Machine-learning estimates, not calculations

formula  case  functional  remark  result
monoclinic HfO2  Sr replacing a Hf atom beside Ag substituting for Hf  ML-HSE06  shallow levels aren't counted  energy of the -3/-4 transition below the conduction band bottom 3.19 eV
diamond cubic Si  substitutional Te on the Si site directly beside one Co atom in an interstitial position  ML-estimated HSE06  shallow levels aren't counted  +1/0 transition level relative to the CBM (downward) 0.04 eV